Task: estimate the ML-r²SCANh result for Ga17O21N3 (P1).
Answer: ε_inf 3.82

Q: What does ML-r2SCAN give for trigonal BaMn2GeSe4 (P3121, trigonal)?
A: The r2SCAN high-frequency relative permittivity is 7.46.

Q: What does ML-HSE06 give for cubic YbVO4 (Fm-3m, cubic)?
A: The ε_inf is 3.94.

Q: What does ML-HSE06 give for monoclinic AlGa2CoO6 (Cc, monoclinic)?
A: The ε_inf is 4.08.

Task: estimate the ML-HSE06 result for orthorhombic Y2PbO4 (Imma, orthorhombic).
Answer: ε_inf 4.41

Task: estimate the ML-r²SCAN+U and HSE06 result for triclinic ordered Zn0.1Mg0.9O (P-1, triclinic).
Answer: ε_inf 3.06

Task: estimate the ML-HSE06 result for rhombohedral CuBiS3 (R-3, rhombohedral).
Answer: ε_inf 14.2

Q: What does ML-r2SCAN give for orthorhombic Zr3TeS5 (Pnma, orthorhombic)?
A: The r2SCAN high-frequency relative permittivity is 9.8.

Q: What does ML-HSE06 give for triclinic CaY2Al2Ge2B2O14 (P-1, triclinic)?
A: The ε_inf is 3.25.

Task: estimate the ML-HSE06, on the structure from r²SCAN+rVV10 result for Ra4Te3O (R3).
Answer: ε_∞ (HSE06) 4.93

Q: What does ML-r2SCAN give for triclinic BaCaAs2O7 (P-1, triclinic)?
A: The ε_inf is 2.99.

Q: What does ML-HSE06 give for triclinic Sr3Fe6Si2PtO15 (P-1, triclinic)?
A: The ε_inf is 3.83.

Q: What does ML-r2SCAN give for orthorhombic Rb2SrVO4F (Cmcm, orthorhombic)?
A: The r2SCAN high-frequency relative permittivity is 2.73.

Q: What does ML-r2SCAN give for Sb16S17 (I-4)?
A: The r2SCAN high-frequency relative permittivity is 10.4.

Task: estimate the ML-HSE06, on the structure from r²SCAN+U result for tetragonal LaCuOSe (P4/nmm, tetragonal).
Answer: ε_inf 6.37

Q: What does ML-r2SCAN give for tetragonal KTl2ScCl6 (P4/mbm, tetragonal)?
A: The r2SCAN high-frequency relative permittivity is 3.38.